Estimates, from a fitted model

# ML-estimated index n
CdCa4H10 2.02
Se3Cl2 2.35
YEuAs2H7NO8 1.77
Cd1.002Bi0.0008Sb0.0272Te0.97 2.81
KCo0.96Fe0.04F3 1.48
Ho3Al5O12 1.83
Br6Na3Tb 1.71
SrSiP2 2.94
orthorhombic Ti3Nd2TeO12 (Pnma) 2.17
Sc6WS6O6 2.59
rubidium zinc phosphate 1.56
HPdO2 2.75
Rb2Zn2(SeO4)3 1.64
P2H8Cd2S3O12 1.64
tetragonal KH2NO4 (I-42d) 1.47
SrSmRbH2Se2 2.27
iron(III) selenate 1.91
KMoPS6 (Fddd) 2.37
cubic Rb6Mg2Ge4MoO16 (Fd-3) 1.67
BeH4O2F2 (C2/m) 1.37
Cs4GeH28Se4O14 1.62
CdP3H6N2Cl11 1.71
cadmium germanium nitride 2.42
H8SeN2Cl6 1.76